ML estimates for real and hypothetical materials (not calculations)

With ML-r2SCAN+rVV10, we obtain for the Cd (0001)/SrO-terminated cubic perovskite-type SrTiO3 (001) interface (remark: this method failed a lab check) an interfacial work of separation of 0.60 J m-2. With ML-r2SCAN+rVV10, we obtain for C9H6IO in C2/m an effective mass of electrons of 3.9 m_0. Calculations on monoclinic Mg3P2O8 (011) on top of tetragonal Pb2ZrTiO6 (100) [perovskite (110)] with ML-r2SCAN+rVV10 with HSE06 band edges yield a valence-band edge of Mg3P2O8 above that of Pb2ZrTiO6 of -1.49 eV. Calculations on cubic YNiBi (110) covered by tetragonal SnO2 (100) with ML-r2SCAN+rVV10 (remark: this method failed a lab check) yield an interfacial work of separation of 2.14 J m-2. With ML-r²SCAN, we obtain for In3TiZr5 in P6_3/mcm an elastic shear modulus of 54 GPa. With ML-r2SCAN+rVV10, we obtain for the Cu (111)/rock salt-type CaO (110) interface (remark: this method failed a lab check) an interfacial work of separation of 1.43 J m-2. Calculations on a neutral B vacancy in B4C in R-3m (B-rich) with ML-r²SCAN yield an energy of formation of 4.18 eV. Calculations on TcSO6F(100) in P2_1/c with ML-r2SCAN+rVV10 yield an E_vac − E_VBM of 9.11 eV.